Approximate values from a learned model for materials that may not exist.

We ran ML-r²SCAN+U on TiNbO₄ (Imm2, No. 44) and found that its imaginary part of the interband dielectric function at 3 eV is 0.534.
When Sr2Cu4YBa3 (P-4m2) is calculated with ML-r2SCAN, the imaginary part of the interband dielectric function at 3 eV is 6.29.
When Ta2PtS6 (Cc) is calculated with ML-r²SCAN+rVV10, the imaginary part of the interband dielectric function at 3 eV is 7.78.
When CaTa₂Mg₆ (P6/mmm, No. 191) is calculated with ML-r2SCAN, the imaginary part of the interband dielectric function at 3 eV is 9.4.
We ran ML-r2SCAN on AuSi₃Al₆ (Cmc2₁, No. 36) and found that its imaginary part of the interband dielectric function at 3 eV is 22.3.
We ran ML-r2SCAN on Sc₉B₆N₄H₄ (R3̄m, No. 166) and found that its imaginary part of the interband dielectric function at 3 eV is 9.1.
When Ca3InB (Cmcm) is calculated with ML-r2SCAN, the imaginary part of the interband dielectric function at 3 eV is 4.70.
When VMg₈ (I4/mmm, No. 139) is calculated with ML-r2SCAN, the imaginary part of the interband dielectric function at 3 eV is 8.1.
We ran ML-r2SCAN on LaHfPdSn₂ (P4/nmm, No. 129) and found that its imaginary part of the interband dielectric function at 3 eV is 12.5.
When YNiPdSn (F4̄3m, No. 216) is calculated with ML-r2SCAN, the imaginary part of the interband dielectric function at 3 eV is 7.51.
We ran ML-r2SCAN on CuNi₆Au₅ (Immm, No. 71) and found that its imaginary part of the interband dielectric function at 3 eV is 10.1.
When PtGe₃Zn₄ (I4/mmm, No. 139) is calculated with ML-r2SCAN, the imaginary part of the interband dielectric function at 3 eV is 14.8.
When LaPd₄TeZn₂ (R3̄m, No. 166) is calculated with ML-r2SCAN, the imaginary part of the interband dielectric function at 3 eV is 10.1.
When AuIrBi₄ (P2₁/c, No. 14) is calculated with ML-r²SCAN+rVV10, the imaginary part of the interband dielectric function at 3 eV is 18.6.
We ran ML-r2SCAN on TiGa₄Pt (F4̄3m, No. 216) and found that its imaginary part of the interband dielectric function at 3 eV is 21.1.
When Rb9LaV4Ga8Fe2 (R-3m) is calculated with ML-r2SCAN, the imaginary part of the interband dielectric function at 3 eV is 8.9.